Within ML-DFT-r2SCAN, Ti3Al3NiAgGe5 in C2 is found to have a wavelength (dip in reflectance) of 475 nm.

Within ML-DFT-r2SCAN, Y5Rh6Al in Immm is found to have a wavelength (dip in reflectance) of 436 nm.

Within ML-r²SCAN+rVV10, Sc4GeSbSe2 in P2/m is found to have a wavelength (dip in reflectance) of 504 nm.

ScAgSn<sub>2</sub> in P4/mmm was studied in ML-DFT-r2SCAN, where its wavelength (dip in reflectance) equals 469 nm.